Within ML-r2SCAN with HSE06's shift, non-crystalline Hf0.48Ta0.27Ti0.25O2.13 (remark: a learned potential made the glass; this method failed a lab check) is found to have an estimated Tauc gap energy ET of 4.4 eV.